Predictions of a model fitted to DFT for real and hypothetical materials (not simulated directly)

We ran ML-r2SCAN meta-GGA on the (1 1 0) surface of W₂Rh in I4/mmm and found that its work function is 4.83 eV. We ran ML-DFT (PBEsol) on the (011̄8) surface of Y₄GeS₃ in R3̄m and found that its work function is 3.03 eV.